Surrogate-model predictions

With surrogate r2SCAN+rVV10, we obtain for a film of Al(111) on TiAl-terminated Ti3AlN(111) (remark: this method has passed no lab check, and failed one on pairs that react) a work of separation (WoS) of 3.16 J/m².

With surrogate r2SCAN+rVV10, we obtain for hexagonal Ti(10-10) grown on hexagonal Co(0001) a work of interfacial separation of 4.85 J/m².